| compound | theory | remark | energy of formation from the elements [eV atom⁻¹] |
|---|---|---|---|
| amorphous C:H (13 at.% H, 1.516 g/cc) | ML-r²SCAN+rVV10 | a learned potential made the glass | 0.47 |
| amorphous Pd-H-O-Se (25 at.% H, 11 at.% O and 8 at.% Se, balance Pd, 2.367 g/cc) | ML-r²SCAN+rVV10 | a learned potential made the glass | -0.23 |
| amorphous Sb-Se-Te-Ag (25 at.% Se, 17 at.% Te and 5 at.% Ag, balance Sb) | ML-r²SCAN+rVV10 | a learned potential made the glass | -0.01 |
| amorphous Mg-N-H (16 at.% N and 9 at.% H, balance Mg, 2.348 g/cc) | ML-r²SCAN+rVV10 | a learned potential made the glass | -0.18 |
| amorphous Ti45Si17S17Te21 | ML-r²SCAN+rVV10 | a learned potential made the glass | -0.71 |
| amorphous tantalum niobium zirconium oxide (Ta$_{0.7}$Nb$_{0.23}$Zr$_{0.07}$O$_{2.465}$) | ML-r²SCAN+rVV10 | a learned potential made the glass | -3.02 |
| amorphous Ge69Nb22Ti9 oxide | ML-r²SCAN+rVV10 | a learned potential made the glass | -2.12 |
| amorphous W-Sc-Si (41 at.% Sc and 17 at.% Si, balance W) | ML-DFT (r2SCAN) | a learned potential made the glass | -0.01 |
| amorphous Ge88Zn12 oxide | ML-r²SCAN+rVV10 | a learned potential made the glass | -1.69 |
| amorphous Se-Sb-Si (16 at.% Sb and 6 at.% Si, balance Se) | ML-r²SCAN+rVV10 | a learned potential made the glass | -0.09 |
| amorphous Co72B21Si7 | ML-DFT (r2SCAN) | a learned potential made the glass | -0.03 |
| amorphous indium gallium aluminum tin oxide (In$_{0.6}$Ga$_{0.18}$Al$_{0.11}$Sn$_{0.11}$O$_{1.555}$) | ML-r²SCAN+rVV10 | a learned potential made the glass | -1.97 |
| amorphous Se-Ge-Te (37 at.% Ge and 21 at.% Te, balance Se) | ML-r²SCAN+rVV10 | a learned potential made the glass | -0.10 |
| amorphous zirconium tungsten titanium oxide (Zr$_{0.5}$W$_{0.42}$Ti$_{0.08}$O$_{2.42}$) | ML-r²SCAN+rVV10 | a learned potential made the glass | -2.93 |
| amorphous Al$_{32.6}$Ba$_{13.3}$O$_{37.9}$N$_{16.2}$ | ML-r²SCAN+rVV10 | a learned potential made the glass | -2.60 |
| amorphous Te-Se-P (18 at.% Se and 8 at.% P, balance Te) | ML-r²SCAN+rVV10 | a learned potential made the glass | 0.12 |
| amorphous silicon yttrium oxide (Si$_{0.66}$Y$_{0.34}$O$_{1.83}$) | ML-r²SCAN+rVV10 | a learned potential made the glass | -3.28 |
| amorphous P79In21 oxide | ML-r²SCAN+rVV10 | a learned potential made the glass | -2.27 |
| amorphous B-Co-Ga (34 at.% Co and 7 at.% Ga, balance B) | ML-DFT (r2SCAN) | a learned potential made the glass | 0.01 |
| amorphous Si$_{28.9}$Zr$_{9.1}$O$_{34.1}$N$_{27.9}$ | ML-r²SCAN+rVV10 | a learned potential made the glass | -2.18 |
| amorphous B48Al36Zn16 oxide | ML-r²SCAN+rVV10 | a learned potential made the glass | -2.65 |
| amorphous barium zirconium oxide (Ba$_{0.5}$Zr$_{0.5}$O$_{1.5}$) | ML-r²SCAN+rVV10 | a learned potential made the glass | -3.44 |
| amorphous Hf65Y24Ta11 oxide | ML-r²SCAN+rVV10 | a learned potential made the glass | -3.71 |
| amorphous Zn37As36Si27 oxide | ML-r²SCAN+rVV10 | a learned potential made the glass | -2.03 |